Task: estimate the ML-r²SCAN+rVV10 result for a-SiAlCaOx (Si:Al:Ca = 79:17:4) (remark: a learned potential made the glass).
Answer: modulus of elasticity in tension 71 GPa